Machine-learning estimates, not calculations

1. ceria (CeO₂) (Fm3̄m), gallium–potassium complex (Ga(Ce)–Kᵢ): estimated HSE06 pair binding energy (> 0 is attractive) for neutral pair from neutral constituents 3.53 eV